Estimates, from a fitted model

compound | ML-estimated longitudinal sound velocity [km s⁻¹]
N0.04O0.96 | 3.23
Zr5Pt2.7Rh0.3C0.3 [P63/mcm] | 4.46
Al3Sc0.91Zr0.09 | 7.6
CaCd(CO3)2 [R-3] | 6.0
Mn2RhC | 5.8
Ga8SiIr4 | 4.60
Cd3(SBr)2 | 3.17
GaFeSb | 4.53